Y₂CoSn₄ in No. 38
functional: ML-r²SCAN
ρλ product along the best axis: 18.1 ×10⁻¹⁶ Ω m²

CuN₄H₁₂I₄ in No. 12, antisite N on the Cu sublattice
functional: ML-r2SCAN with HSE06 band edges
remark: further charges may be stable
transition level ε(0/1−) measured down from the CBM: 0.58 eV

YRh₂In in No. 123
functional: ML-r²SCAN
DOS(E_F): 0.179 per eV per atom

C22H36N6NiO2P4 in P-1
functional: ML-r²SCAN
bandgap (r2SCAN, SOC not included): 2.26 eV

amorphous In33W30Ga25Zn12 oxide
functional: ML-r2SCAN with HSE06's shift
remark: a learned potential made the glass; this method failed a lab check
index of refraction at 633 nm: 1.974

CaTiO₃ in No. 74
functional: ML-r²SCAN
predicted band-gap deformation potential dE_g/d ln V: -2.91 eV

MnPd₂F₆ in No. 12
functional: ML-r2SCAN+U and HSE06
double refraction: 0.353

MgNi₂TeO₆ in No. 146
functional: ML-r2SCAN+U shifted to the HSE06 gap
refractive index along the c axis at 589 nm: 1.98

Ag₄In₃O₂ in No. 12
functional: ML-r²SCAN
DOS(E_F): 0.153 per eV per atom

Zr3O3N2 in Cmc21
functional: ML-r²SCAN
E_coh with spin-orbit coupling: 7.23 eV per atom

CaAl₂Te₄ in No. 15
functional: ML-r2SCAN shifted to the HSE06 gap
Δn(589 nm): 0.158

tetragonal PbTiO₃(100) on top of TmTl(111), coincidence cell 3
functional: ML-r2SCAN+rVV10
smallest cross-interface atomic separation: 2.15 angstrom

CaY₇Zn₇CdBi₄ in No. 166
functional: ML-r²SCAN
V/N: 24.6 Å3/atom

RuPSe in No. 14
functional: ML-r²SCAN
averaged LO-phonon energy E_LO: 43.7 meV

Sr3Ag2Sn2Pt8Rh in Pmm2
functional: ML-r²SCAN
largest intraband plasma frequency: 3.79 eV

GaTa₂O₆ in No. 225
functional: ML-r2SCAN+rVV10
D(E_F): 0.253 per eV per atom

CoNb₂O₆ in No. 12
functional: ML-r2SCAN+U
largest gap in the vibrational density of states (VDOS): 0 cm-1

Sc₂GaAg₃Sn₃O₁₀ in No. 15
functional: ML-r2SCAN+rVV10
largest gap in the vibrational density of states (VDOS): 0 cm-1

BaZnTi₂N₄ in No. 178
functional: ML-r2SCAN shifted to the HSE06 gap + SOC
ordinary refractive index at 589 nm: 2.83

Sc₆Ru₅Ga in No. 71
functional: ML-r²SCAN
spin polarization of the current: 4 %

Cu₄Sb₂Ge in No. 65
functional: ML-r²SCAN
ρλ product along the best axis: 9.5 ×10⁻¹⁶ Ω m²

TiVWIr₉ in No. 160
functional: ML-r²SCAN
density: 19.3 g/cm3

YMnCoC₂ in No. 132
functional: ML-r²SCAN
reflectance at 550 nm: 48.5 %

La₂Ir₂Zn in No. 15
functional: ML-r²SCAN
abs. cross section per particle volume (small sphere in water, 400–700 nm): 12.0 μm²/μm³

SnS₂(0001) on top of TmAu(110), coincidence cell 3
functional: ML-r2SCAN+rVV10
smallest cross-interface atomic separation: 2.50 angstrom

a-Hf₀.₅₁Y₀.₄₉O₁.₇₅
functional: ML-r2SCAN+rVV10
remark: a learned potential made the glass
average cation coordination number: 6.42

CaSiN₂ in No. 15
functional: ML-r²SCAN
spacing of the two lowest CBs: 0.05 eV

ScTi₅MnNb₂W in No. 99
functional: ML-r²SCAN
cohesion energy: 5.16 eV per atom

LaTiIr₂Al in No. 119
functional: ML-r²SCAN
V/N: 19.4 Å3/atom

Au₂S₃ in No. 70
functional: ML-r²SCAN
predicted min. direct gap: 1.04 eV

Cu₂VSn in No. 40
functional: ML-r²SCAN
maximum local spin magnetic moment μ_spin within a sphere: 1.85 μB

Pb₂AcPaSe₆ in No. 166
functional: ML-r2SCAN+rVV10
energy separation ΔE to the next valence band: 0.334 eV